Predictions of a model fitted to DFT for possibly hypothetical materials (not first-principles results).

## ScIr3 [Pm-3m], neutral vacant scandium site, μ_Sc at the Sc-rich limit
ML-r2SCAN results
formation energy: 5.11 eV

## ZrC3Mg4 [R-3m], neutral vacant magnesium site, μ_Mg at the Mg-rich limit
ML-r2SCAN results
formation energy: 1.89 eV

## Se14H8Hg2N6O [C2/c], neutral vacant nitrogen site, μ_N at the N-rich limit
ML-r2SCAN+rVV10 results
formation energy: 1.33 eV

## Mn6Zn7 [R-3m], neutral Zn vacancy, Zn-rich
ML-r2SCAN results
formation energy: 1.12 eV

## Ce2Ru3Ge5 [Ibam], neutral vacant cerium site, μ_Ce at the Ce-rich limit
ML-r2SCAN results
formation energy: 4.21 eV

## ScTaO4 [P21/c], neutral O vacancy, O-rich
ML-r2SCAN results
formation energy: 6.69 eV

## Ba2PbS3 [C2/c], neutral vacant sulfur site, μ_S at the S-rich limit
ML-r2SCAN+rVV10 results
formation energy: 3.53 eV

## K4AlS3 [C2/m], neutral vacant sulfur site, μ_S at the S-rich limit
ML-r2SCAN+rVV10 results
formation energy: 4.46 eV